# Output of a DFT surrogate for known or invented materials (not first-principles results)

Q: What does ML-DFT (r2SCAN) give for La3Hf2Mg3Ag6 in Pnma?
A: The Drude plasma frequency is 2.12 eV.

Q: What does ML-DFT (r2SCAN) give for Sr8La7Ge10 in Cmmm?
A: The Drude plasma frequency is 1.03 eV.

Task: estimate the ML-DFT (r2SCAN) result for Ca5La12Mg9Co4Cu6 in P3.
Answer: Drude plasma frequency 1.68 eV

Q: What does ML-DFT (r2SCAN) give for Sc9Ti5Al6Zn16Co2 in C2/m?
A: The Drude plasma frequency is 1.89 eV.

Task: estimate the ML-DFT (r2SCAN) result for Sr2CaNbO6 in P21/c.
Answer: Drude plasma frequency 0.71 eV

Q: What does ML-DFT (r2SCAN) give for La5AlGePd in Amm2?
A: The Drude plasma frequency is 1.94 eV.

Task: estimate the ML-DFT (r2SCAN) result for Ti5Ni2Pt in I4/mcm.
Answer: Drude plasma frequency 2.01 eV

Task: estimate the ML-DFT (r2SCAN) result for U3CTe in Cmcm.
Answer: Drude plasma frequency calculated with r2SCAN 1.78 eV

Task: estimate the ML-DFT (r2SCAN) result for Ti2OsIr5 in Amm2.
Answer: Drude plasma frequency 4.58 eV

Q: What does ML-DFT (r2SCAN) give for ZrSc5TiRh7 in P4/mmm?
A: The Drude plasma frequency is 4.59 eV.

Task: estimate the ML-DFT (r2SCAN) result for MgFe10Ni4PtRh2 in R3.
Answer: Drude plasma frequency 4.39 eV

Q: What does ML-DFT (r2SCAN) give for TaNbO3F3 in Cc?
A: The Drude plasma frequency is 2.41 eV.